These calculated values have been blurred a little, so none is exact.

Approximate r2SCAN+rVV10 with HSE06 band edges conduction band offset ΔE_c (positive if lower in ZrSSe) for a ZrS₂/ZrSSe van der Waals heterostructure: about 0.0 eV.
Approximate HSE06 complex binding energy (positive = bound) for Mg_Si′′ + Liᵢ• -> (Mg_Si-Liᵢ)′ for an interstitial lithium atom complexed with magnesium replacing silicon (Liᵢ–Mg_Si) in quartz (silicon dioxide) (P3₂21, No. 154): about 2.78 eV.
Turning to interstitial hydrogen (Hᵢ) diffusion in hcp ruthenium metal, the approximate r2SCAN upper bound on the 3D migration barrier amounts to 0.6 eV.
The table lists the approximate r2SCAN upper bound on the 3D migration barrier for interstitial beryllium (Beᵢ) diffusion in wurtzite zinc(II) oxide (charge state +2) as about 0.90 eV.
Applied to tantalum replacing hafnium complexed with magnesium replacing hafnium (TaHf–MgHf) in monoclinic hafnia (P2₁/c, No. 14) (remark: the host may rearrange around Mg_Hf–Ta_Hf(+1)), approximate PBE0 gives the (+/-) CTL above the VBM as 1.7 eV.
For a system consisting of an interstitial hydrogen atom complexed with silicon replacing gallium (Hᵢ–Si_Ga) in CuAu-I ordered In₀.₅Ga₀.₅As (an ordered alloy) (remark: Si_Ga–H_i(+2) can rearrange into a lower defect), the approximate HSE06 metastable (2+/+) CTL above the VBM is about 0.55 eV.
Within the approximate HSE06 approximation, the ΔE_seg (bulk Ge → interface) for antimony occupying the germanium site at the interface of GaAs grown on (110)-oriented germanium (1.46×10¹⁴ per cm²) takes the value -0.02 eV.
Going by approximate HSE06 + SOC, the conduction band offset ΔE_c (positive if lower in AlN) for AlN/Al0.25Ga0.75N on AlN(0001) should be about -1.24 eV.
